Estimates only: a machine-learned model predicted what each named method would give, and no value below is a calculation or measurement. Some random noise has been added.

The ML-estimated HSE06 data give the complex binding energy (positive if bound) for neutral pair from neutral constituents for the Mg(Si)–Hf(i) center in diamond cubic silicon (Fd-3m) as 2.35 eV.
[ML-estimated HSE06] The Eb (neutral pair from neutral constituents, positive = bound) for the P_O-Cl_i associate in copper(I) oxide (No. 224) is 0.52 eV.
The table lists the ML-estimated HSE06 attachment energy (one extra neutral interstitial joining a neutral cluster, positive if bound) for an extra lithium atom between lattice sites held at a cluster of four P substituted next to a vacancy in diamond cubic Si (Fd-3m) as 2.85 eV.
[ML-estimated HSE06] The total complex binding energy (summed formation energies of the neutral constituents minus that of the neutral cluster) for a vacancy decorated with one Sb and three Be on adjacent substitutional sites in diamond cubic silicon is 6.5 eV.
When a single carbon atom replacing Si at the plane of contact between a-Hf$_{2}$La$_{2}$O$_{7}$ and Si(001) (remark: an idealized interface; a learned potential made the glass) is treated with ML-estimated r2SCAN, the segregation energy per atom (most stable interface position minus a position inside the semiconductor) is -1.0 eV.
Within ML-estimated HSE06, the binding energy of the complex (neutral defects, energy released on pairing) for the complex formed by interstitial Zn and interstitial Ru in C (Fd3̄m) comes to 4.45 eV.
For the carbon-on-Ge substitution at the Gd$_{3}$Si$_{5}$ (AlB2 type with ordered vacancies)/Ge(111) interface (remark: an idealized interface), ML-estimated r2SCAN gives the interfacial segregation energy as -0.56 eV.
The short answer is that the ML-estimated HSE06 cumulative binding energy for the AsSV complex in diamond cubic Si (Fd-3m) (remark: all defects neutral) is 4.7 eV.
The ML-estimated HSE06 number for the stepwise interstitial binding energy of the complex formed when interstitial niobium joins the N3V complex in Ge (remark: all defects neutral) is 3.69 eV.
In the case of a zinc interstitial defect paired with a substitutional bromine dopant in diamond-cubic Ge, the binding energy (positive if they attract) (between neutral defects) from ML-estimated HSE06 is 2.5 eV.
Checked the ML-estimated HSE06 binding energy of the complex (positive means attraction) for neutral defects for the Cl-Pd pair (ClO–PdZr) in zircon (ZrSiO₄) and got about 6.4 eV.
This section concerns a substitutional tellurium atom placed at the HfZn$_{2}$ (relaxed from COD 7221109)-on-Si(110) interface (remark: an idealized interface), whose dopant segregation energy in ML-estimated r2SCAN is -1.76 eV.
